Rough figures, taken from calculations and perturbed at random

Q: What does approximate HSE06 give for a vacancy on the Si sublattice paired with a vacancy left by a missing O atom at nearest-neighbour distance in HfSiO4 (I41/amd) (remark: v_O–v_Si can rearrange into a lower defect; v_Si(0) can rearrange into a lower defect; v_Si can rearrange into a lower defect)?
A: The binding energy for all-neutral constituents is 6.98 eV.

Task: estimate the approximate HSE06 result for Mg on Hf's site next to Zr on Hf's site in monoclinic HfO2.
Answer: binding energy with pair and constituents neutral -0.29 eV

Q: What does approximate HSE06 give for substitutional N on the O site paired with substitutional Al on the Zr site at nearest-neighbour distance in Hf0.5Zr0.5O2 in hafnia's polar orthorhombic form, with Hf and Zr in alternate (001) planes?
A: The energy lowering upon pairing, Al_Zr(-1) + N_O(0) → Al_Zr–N_O(-1) is 0.07 eV.

Task: estimate the approximate HSE06 result for a Cd vacancy beside I at a Te site in cubic CdTe.
Answer: binding energy for I_Te(+1) + v_Cd(-2) → I_Te–v_Cd(-1) 1.27 eV

Q: What does approximate HSE06 give for a nearest-neighbor pair of an O vacancy and an In_Sn substitution in litharge-type SnO?
A: The E_B (neutral) is 0.46 eV.

Q: What does approximate HSE06 give for the 1NN complex of the Mg-on-B substitution with substitutional Mg on the B site in bulk hexagonal BN (remark: Mg_B–Mg_B(+2) can rearrange into a lower defect; the host may rearrange around Mg_B–Mg_B(+2); the host may rearrange around Mg_B–Mg_B(+1); Mg_B–Mg_B can rearrange into a lower defect)?
A: The (+2/+1) level measured from the valence band maximum is -0.11 eV.

Q: What does approximate HSE06 give for the Li_Al-Zn_Al complex in wurtzite AlN (P63mc)?
A: The binding energy (positive if they attract) (Li_Al(-1) + Zn_Al(-1) → Li_Al–Zn_Al(-2)) is -0.47 eV.

Q: What does approximate HSE06 give for the V_O defect in the first coordination shell of Ti occupying one In site in bixbyite In2O3?
A: The ε(+3/+1) referenced to the valence band edge is 3 eV.

Task: estimate the approximate r2SCAN result for the interstitial He atom with charge 0 in rutile TiO2.
Answer: diffusion barrier (along [0 0 1]) 0.15 eV

Task: estimate the approximate HSE06 result for one As atom in place of a host Si atom adjacent to a single C atom replacing O in α-quartz SiO2 (remark: As_Si–C_O(-3) has rearranged away from the named sites; the host may rearrange around As_Si–C_O(-3); As_Si–C_O(-3) may not be converged; As_Si–C_O can rearrange into a lower defect).
Answer: ε(-1/-3) above the valence band maximum 6.4 eV

Q: What does approximate HSE06 give for a Li_Mg substitution paired with a Li_Mg substitution in MgO (Fm-3m)?
A: The binding energy associated with Li_Mg(-1) + Li_Mg(-1) → Li_Mg–Li_Mg(-2) is -0.41 eV.

Q: What does approximate HSE06 give for a vacancy left by a missing C atom directly beside a vacancy on the Si sublattice in 4H-SiC (remark: v_Si can rearrange into a lower defect)?
A: The binding energy (positive if they attract) (v_C(+1) + v_Si(-1) → v_C–v_Si(0)) is 4.02 eV.

Task: estimate the approximate HSE06 result for a C_N substitution next to N replacing an O atom in Si2N2O (Cmc21).
Answer: 0/-1 thermodynamic level below the CBM 4.28 eV

Q: What does approximate HSE06 give for F on O's site next to Mg on Sc's site in cubic Sc2O3 (Ia-3) (remark: a level of F_O–Mg_Sc(-2) may be missing)?
A: The binding energy (positive if they attract) (F_O(-1) + Mg_Sc(-1) → F_O–Mg_Sc(-2)) is 0.49 eV.

Task: estimate the approximate HSE06 result for an O interstitial beside a Si vacancy in β-Si3N4 (remark: v_Si–O_i(-2) can rearrange into a lower defect; v_Si–O_i can rearrange into a lower defect).
Answer: transition level above valence band (-2/-3) 3.44 eV

Task: estimate the approximate HSE06 result for Al in place of one Ga atom paired with a B atom occupying a Ga site in wurtzite GaN.
Answer: binding energy (positive if they attract) (Al_Ga(0) + B_Ga(0) → Al_Ga–B_Ga(0)) 0.31 eV